Output of a DFT surrogate

| crystal | space group | system | theory | remark | result |
|---|---|---|---|---|---|
| I222 Ag2BaSnSe4(010) on Pnma Ni2Ge3(100) | - | - | ML-r²SCAN+rVV10 | this method failed a lab check | work of separation W_sep 1.17 J m-2 |
| Ni2In/CdSe(10-10) | - | - | ML-r²SCAN | - | interfacial energy per unit area (γ_int) 0.32 J m-2 |
| orthorhombic CsSr4YAs4 | Pmc2_1, no. 26 | vacancy on the yttrium sublattice (VY) | ML-r²SCAN with HSE06 band edges | further charges may be stable | acceptor ionization energy (-/0) 0.63 eV |
| monoclinic NaYbSiS4 | P2_1, no. 4 | - | ML-r²SCAN | - | electron band mass 20.6 m₀ |